Approximate values: calculated results with some random noise added.

The energy of segregation to the interface from within GaAs that approximate HSE06 assigns to B incorporated on Ga or In sites at the In0.25Ga0.75As/GaAs(001) heterojunction interface (1.56×10¹⁴ per cm²) is about -0.12 eV.
The table lists the approximate r2SCAN (Ansatz, on a learned potential's structure, coarse mesh, spin orbit: True) E_seg per defect for a Σ = 9 (114) CSL boundary in tungsten (second configuration) doped with Cl interstitially at site 2 and substitutionally at the spacious host site as about -2.83 eV.
Result for the Ta–N complex (Ta_Hf–N_i) in monoclinic HfO2 (remark: Ta_Hf–N_i(-2) can rearrange into a lower defect; Ta_Hf–N_i can rearrange into a lower defect), approximate HSE06 level, charge-state transition level (-2/-3) under the CBM: -0.2 eV.
System: C in place of As at the interface of AlAs on GaAs(001) (1.56×10¹⁴ per cm²); functional: approximate HSE06; energy of segregation to the interface from within AlAs: about -0.1 eV.
